{"compound": "HoInO3", "space_group": "Pnma", "method": "ML-r2SCAN", "remark": "without LO-TO splitting", "highest optical phonon frequency at Γ [cm^-1]": 638}
{"compound": "K2 O4 W1", "space_group": "Fd-3m, #227", "method": "ML-r2SCAN", "remark": "without LO-TO splitting", "highest optical phonon frequency at Γ [cm^-1]": 954}
{"compound": "Ag2 La1 S6 Sr2 Y1", "space_group": "P-1, #2", "method": "ML-r2SCAN+rVV10", "remark": "without LO-TO splitting", "highest optical phonon frequency at Γ [cm^-1]": 297}
{"compound": "Ge1 Pd1 S5 Ti1", "space_group": "Pnnm, #58", "method": "ML-r2SCAN", "remark": "without LO-TO splitting", "highest optical phonon frequency at Γ [cm^-1]": 434}
{"compound": "HgMn(SCN)4", "space_group": "I-4", "method": "ML-r2SCAN", "remark": "without LO-TO splitting", "highest optical phonon frequency at Γ [cm^-1]": 2057}
{"compound": "Bi2 Ca1 O6 Si1", "space_group": "C2/c, #15", "method": "ML-r2SCAN", "remark": "without LO-TO splitting", "highest optical phonon frequency at Γ [cm^-1]": 919}
{"compound": "Cd2BeTe3", "space_group": "P31", "method": "ML-r2SCAN+rVV10", "remark": "without LO-TO splitting", "highest optical phonon frequency at Γ [cm^-1]": 444}
{"compound": "B2 Ca6 Mg3 O12", "space_group": "P1, #1", "method": "ML-HSEsol", "remark": "without LO-TO splitting", "highest optical phonon frequency at Γ [cm^-1]": 1234}